These calculated values have been blurred a little, so none is exact.

The approximate DFT (r2SCAN) data give the GB segregation energy at the energetically preferred site for Hg in Ta at 450 K as -0.3 eV.
Applied to Bi in Ni at 550 K, approximate DFT (r2SCAN) gives the GB segregation energy at the energetically preferred site as -1.5 eV.
Method: approximate DFT (r2SCAN); property: GB segregation energy at the energetically preferred site; structure: the Ta host with Br solute at T = 650 K; value: about -2.67 eV.
Method: approximate DFT (r2SCAN); property: GB segregation energy at the energetically preferred site; structure: N in Au at 650 K; value: -0.72 eV.
For reference, the approximate DFT (r2SCAN) GB segregation energy at the energetically preferred site for the W host with Ga solute at T = 800 K is about -1.43 eV.
